Surrogate-model predictions

ML-predicted r²SCAN+rVV10 run on diplatinum silicide (100) with a titanium disilicide (010) (Fddd) overlayer finished: work of separation (WoS) = 3.01 J/m2
ML-predicted r²SCAN+rVV10 run on thorium monoselenide (100) with a radium(110) overlayer finished: work of separation (WoS) = 0.63 J/m2
ML-predicted r²SCAN+rVV10 run on P63/mmc Zn(0001) on R-3 MgPdF6(0001) (remark: this method failed a lab check: work of separation) finished: work of separation (WoS) = 2.85 J/m2
ML-predicted r²SCAN+rVV10 run on potassium telluride (111) with a gallium arsenide (110) overlayer finished: work of separation (WoS) = 0.22 J/m2
ML-predicted r²SCAN+rVV10 run on strontium(111)/rhombohedral MoB2-structured molybdenum diboride (10−14) interface (remark: this method has passed no lab check, and failed one on pairs that react) finished: interfacial cleavage energy = 2.22 J/m2
ML-predicted r²SCAN+rVV10 run on lead(111)/antifluorite-structured lithium oxide (110) interface (remark: this method failed a lab check: a work of adhesion's change between two substrates) finished: interfacial cleavage energy = 0.51 J/m2
ML-predicted r²SCAN+rVV10 run on TmIn3(100) with a palladium(111) overlayer finished: work of separation (WoS) = 3.6 J/m2
ML-predicted r²SCAN+rVV10 run on gallium(001) with a HfW2(100) overlayer finished: work of separation (WoS) = 4.01 J/m2
ML-predicted r²SCAN+rVV10 run on SrCaGe(100) with a ceria(111) overlayer finished: work of separation (WoS) = 1.13 J/m2
ML-predicted r²SCAN+rVV10 run on bismuth oxyfluoride (001) with a Hf5Si3(10-10) overlayer (remark: this method failed a lab check: work of separation) finished: work of separation (WoS) = 2.26 J/m2
ML-predicted r²SCAN+rVV10 run on Cmcm InBr(010) on Pbca ZnSb(001) finished: work of separation (WoS) = 0.31 J/m2
ML-predicted r²SCAN+rVV10 run on chromium(110) with a NbAu2(10-10) overlayer finished: work of separation (WoS) = 4.34 J/m2
ML-predicted r²SCAN+rVV10 run on osmium(0001)/δ-MoN-structured molybdenum mononitride (10−11) interface (remark: this method has passed no lab check, and failed one on pairs that react) finished: interfacial cleavage energy = 4.61 J/m2
ML-predicted r²SCAN+rVV10 run on gold(I) iodide (001) with a rubidium oxide (111) overlayer finished: work of separation (WoS) = 0.41 J/m2
ML-predicted r²SCAN+rVV10 run on AgCd2GaS4(100) with a titanium monoboride (001) overlayer (remark: this method failed a lab check: work of separation) finished: work of separation (WoS) = 2.55 J/m2
ML-predicted r²SCAN+rVV10 run on P-6m2 WC(10-11) on Fd-3m LiGa(111) finished: work of separation (WoS) = 2.49 J/m2
ML-predicted r²SCAN+rVV10 run on aluminum diboride (0001) with a TaRu(110) overlayer finished: work of separation (WoS) = 4.54 J/m2
ML-predicted r²SCAN+rVV10 run on gallium arsenide (110) with a niobium digermanide (10-10) overlayer (remark: this method failed a lab check: work of separation) finished: work of separation (WoS) = 1.49 J/m2
ML-predicted r²SCAN+rVV10 run on calcium chloride (110) with a tetragonal germanium dioxide (100) overlayer finished: work of separation (WoS) = 0.57 J/m2
ML-predicted r²SCAN+rVV10 run on MgPdF6(01-12) with a potassium selenide (111) overlayer finished: work of separation (WoS) = 1.02 J/m2
ML-predicted r²SCAN+rVV10 run on BaAg2(011) with an yttrium dihydride (111) overlayer finished: work of separation (WoS) = 0.86 J/m2
ML-predicted r²SCAN+rVV10 run on rubidium azide (001) with a neodymium monotelluride (100) overlayer (remark: this method failed a lab check: work of separation) finished: work of separation (WoS) = 0.65 J/m2
ML-predicted r²SCAN+rVV10 run on I-4 Ti3Ge(110) on R-3m Ge4As2Te7(0001) (remark: this method failed a lab check: work of separation) finished: work of separation (WoS) = 1.75 J/m2
ML-predicted r²SCAN+rVV10 run on magnesium cyanamide (01-12) with a niobium gallium carbide (0001) overlayer (remark: this method failed a lab check: work of separation) finished: work of separation (WoS) = 1.58 J/m2
ML-predicted r²SCAN+rVV10 run on CsS(010) with a Ti2AlC(0001) overlayer (remark: this method failed a lab check: work of separation) finished: work of separation (WoS) = 1.65 J/m2
ML-predicted r²SCAN+rVV10 run on strontium(001)/tungsten carbide-structured molybdenum monocarbide (10−11) interface (remark: this method has passed no lab check, and failed one on pairs that react) finished: interfacial cleavage energy = 1.79 J/m2
ML-predicted r²SCAN+rVV10 run on Ca4P2O(101) with a FeNi(101) overlayer (remark: this method failed a lab check: work of separation) finished: work of separation (WoS) = 1.72 J/m2
ML-predicted r²SCAN+rVV10 run on strontium titanate (100) with a MnPd(001) overlayer (remark: this method failed a lab check: work of separation) finished: work of separation (WoS) = 2.43 J/m2
ML-predicted r²SCAN+rVV10 run on Fd-3m CoCr2O4(100) on I-4 ZnIn2Se4(001) finished: work of separation (WoS) = 1.32 J/m2
ML-predicted r²SCAN+rVV10 run on BiCuS2(001) with an yttrium phosphide (100) overlayer (remark: this method failed a lab check: work of separation) finished: work of separation (WoS) = 0.86 J/m2
ML-predicted r²SCAN+rVV10 run on Pt(111) on V-ended SrVO3(001) (cubic perovskite structure) (remark: this method has passed no lab check, and failed one on pairs that react) finished: interfacial cleavage energy = 1.6 J/m2
ML-predicted r²SCAN+rVV10 run on P63/mmc BaAgSb(0001) on P-3m1 MgCl2(0001) finished: work of separation (WoS) = 0.26 J/m2